Ca₂Ag₃GaGe₄ in P4̄m2 by ML-DFT (r2SCAN) => imaginary dielectric function ε_2 (interband only) at 1.5 eV 14.9
Ca2MgCo2Al3 in Cm by ML-DFT (r2SCAN) => free-carrier plasma energy without interband screening 3.32 eV
PtZrMg₂ in P4/mmm by ML-DFT (r2SCAN) => volume-normalized absorption cross section of a small nanosphere in water (700–1350 nm) 5.09 μm²/μm³
Ca₂AgAl₇ in P4mm by ML-DFT (r2SCAN) => R(650 nm) 59.5 %